Estimates for ideal, clean interfaces

Within ML-r²SCAN+rVV10, a cubic LaZn (110)/tetragonal TiAl$_{3}$ (001) stack is found to have an interface separation energy of 2.58 J/m^2.
Within ML-r²SCAN+rVV10, C2/m Sc2Si2O7(010) on C2221 Y3TaO7(110) is found to have an interface separation energy of 1.63 J/m^2.
Within ML-r²SCAN+rVV10, RuAl(110) on Zr-ended Zr2SnC(0001) (211 MAX structure) (remark: this method has passed no lab check, and failed one on pairs that react) is found to have a work of interfacial separation per unit area of 4.54 J/m^2.
Within ML-r²SCAN+rVV10, P21/c ZrO2(110) on Fm-3m CdO(100) is found to have an interface separation energy of 1.38 J/m^2.
a tetragonal Ti$_{5}$Te$_{4}$ (100)/TaN (11$\bar{2}$0) [P$\bar{6}$m2] stack was studied in ML-r²SCAN+rVV10, where its interface separation energy equals 1.56 J/m^2.
Pm-3m LaPd3(111) on Pmmn Ag3Sn(100) was studied in ML-r²SCAN+rVV10, where its interface separation energy equals 2.33 J/m^2.
Within ML-r²SCAN+rVV10, a rhombohedral Ti$_{2}$O$_{3}$ (0001)/cubic AuZn (111) stack is found to have an interface separation energy of 1.91 J/m^2.
Within ML-r²SCAN+rVV10, a cubic Ti$_{3}$AlC (100)/monoclinic CuAl (001) stack is found to have an interface separation energy of 3.74 J/m^2.